# Properties predicted by machine learning for possibly hypothetical materials (not calculations)

We ran ML-r²SCAN+U and HSE06 on V<sub>5</sub>Ga<sub>4</sub>BiSb<sub>2</sub>O<sub>18</sub> [C2/c, #15] and found that its sub-gap reflectivity R is 0.142.

When C24H20MnCs [P-1] is calculated with ML-DFT-HSE06, the sub-gap reflectivity R is 0.0672.

When GdAlTeO<sub>6</sub> [Cmce, #64] is calculated with ML-DFT-HSE06, the sub-gap reflectivity R is 0.091.

We ran ML-DFT-r2SCAN on AlMo<sub>4</sub>Te<sub>4</sub>Se<sub>4</sub> [F-43m, #216] and found that its sub-gap reflectivity R is 0.297.

We ran ML-DFT-HSE06 on Na<sub>4</sub>P<sub>2</sub>Se<sub>7</sub> [C2/c, #15] and found that its sub-gap reflectivity R is 0.131.

When CuAu<sub>2</sub>(SO<sub>4</sub>)<sub>4</sub> [C2/m, #12] is calculated with ML-DFT-HSE06, the sub-gap reflectivity R is 0.075.

We ran ML-r²SCAN+U and HSE06 on MgNiHf<sub>2</sub>O<sub>6</sub> [C2/c, #15] and found that its sub-gap reflectivity R is 0.102.

We ran ML-DFT-HSE06 on Ca(H<sub>2</sub>PO<sub>2</sub>)<sub>2</sub> [Ccce, #68] and found that its sub-gap reflectivity R is 0.0504.

We ran ML-DFT-HSE06 on cubic spinel AgIn<sub>5</sub>S<sub>8</sub> [F-43m, #216] and found that its sub-gap reflectivity R is 0.195.

We ran ML-DFT-HSE06 on Sr<sub>4</sub>MnRe<sub>2</sub>O<sub>12</sub> [P3, #143] and found that its sub-gap reflectivity R is 0.125.

When Ca<sub>2</sub>Al<sub>2</sub>O<sub>5</sub> [Fmmm, #69] is calculated with ML-DFT-HSE06, the sub-gap reflectivity R is 0.076.

When CaDyFeS<sub>4</sub> [Pnna, #52] is calculated with ML-DFT-HSE06, the sub-gap reflectivity R is 0.181.

We ran ML-DFT-HSE06 on Bi2In4Se9 [P213] and found that its sub-gap reflectivity R is 0.267.

When Ca2Lu2O5 [Ima2] is calculated with ML-DFT-HSE06, the sub-gap reflectivity R is 0.087.

When Ho<sub>2</sub>Mn<sub>2</sub>O<sub>7</sub> [Fd-3m, #227] is calculated with ML-DFT-HSE06, the sub-gap reflectivity R is 0.179.

When ordered LiInTe<sub>1.5</sub>Se<sub>0.5</sub> [C2, #5] is calculated with ML-r²SCAN and r²SCAN+rVV10, the sub-gap reflectivity R is 0.183.

We ran ML-r²SCAN and r²SCAN+rVV10 on SrPo [Fm-3m] and found that its sub-gap reflectivity R is 0.183.

We ran ML-DFT-HSE06 on RaSr<sub>2</sub>CaSe<sub>4</sub> [P2/m, #10] and found that its sub-gap reflectivity R is 0.138.

When Ba<sub>3</sub>ScTe<sub>4</sub>Cl [Pnma, #62] is calculated with ML-r²SCAN and r²SCAN+rVV10, the sub-gap reflectivity R is 0.177.

When Ca<sub>2</sub>TiSe<sub>4</sub> [P2<sub>1</sub>/m, #11] is calculated with ML-r²SCAN and r²SCAN+rVV10, the sub-gap reflectivity R is 0.174.

We ran ML-r²SCAN+U and HSE06 on Rb<sub>2</sub>NiPt<sub>2</sub>O<sub>6</sub> [P-1, #2] and found that its sub-gap reflectivity R is 0.120.

We ran ML-r²SCAN+U and HSE06 on Ba<sub>2</sub>Sn(OH)<sub>8</sub> [P2<sub>1</sub>/c, #14] and found that its sub-gap reflectivity R is 0.0618.

When Ba<sub>2</sub>SrSi<sub>6</sub>O<sub>12</sub>N<sub>2</sub> [P-3, #147] is calculated with ML-DFT-HSE06, the sub-gap reflectivity R is 0.0658.

We ran ML-DFT-r2SCAN on CaAl<sub>2</sub>C<sub>2</sub> [P-3m1, #164] and found that its sub-gap reflectivity R is 0.225.

We ran ML-DFT-HSE06 on BiMg2PO6 [Pnma] and found that its sub-gap reflectivity R is 0.082.

When Bi<sub>2</sub>Au<sub>4</sub>O<sub>9</sub> [P-3c1, #165] is calculated with ML-DFT-HSE06, the sub-gap reflectivity R is 0.199.

We ran ML-DFT-HSE06 on MnSr<sub>3</sub>O<sub>5</sub> [Cmcm, #63] and found that its sub-gap reflectivity R is 0.114.

When Ca3TeS2 [P-3m1] is calculated with ML-DFT-HSE06, the sub-gap reflectivity R is 0.147.

We ran ML-DFT-r2SCAN on Ca<sub>3</sub>Al<sub>2</sub>P<sub>4</sub> [C2/c, #15] and found that its sub-gap reflectivity R is 0.219.

When ordered InSe<sub>0.75</sub>S<sub>0.25</sub> [P6<sub>3</sub>mc, #186] is calculated with ML-r²SCAN and r²SCAN+rVV10, the sub-gap reflectivity R is 0.202.

We ran ML-DFT-HSE06 on AcCrMoO<sub>6</sub> [P312, #149] and found that its sub-gap reflectivity R is 0.134.

When K<sub>3</sub>TaO(HF<sub>2</sub>)F<sub>5</sub> [C2/c, #15] is calculated with ML-DFT-HSE06, the sub-gap reflectivity R is 0.0316.